Machine-learning estimates, not calculations

Crystal  Space group  Case  Functional  Remark  Result
diamond cubic Si  -  nearest-neighbour pair of an interstitial Na atom and the Co_i defect  ML-predicted HSE06  -  stabilization energy of the pair in Co_i(+1) + Na_i(+1) → Co_i–Na_i(+2) -0.28 eV
wurtzite ZnO  P63mc  La substituting for Zn beside B in place of one Zn atom  surrogate HSE06  -  charge-neutral pair binding energy -0.09 eV
α-quartz SiO2  -  O substituting for Si immediately neighbouring O substituting for Si  surrogate HSE06  shallow levels aren't counted  transition level above valence band (+2/+1) 1.25 eV
monoclinic HfO2  P21/c  N_i defect with In occupying one Hf site as its nearest neighbour  ML-predicted HSE06  shallow levels aren't counted  transition level above valence band (+3/+2) 0.12 eV